# Approximate values from a learned model for possibly hypothetical materials (not calculations)

| Formula | Symmetry | Method | Remark | Result |
|---|---|---|---|---|
| YCuO3 | Pnma | ML-r2SCAN | - | estimated band-gap energy 0.50 eV |
| amorphous AsSbS (atomic ratio As:Sb:S = 22:19:59) | - | ML-r²SCAN+D3 | a learned potential made the glass | formation energy per atom (ΔEf) -0.13 eV per atom |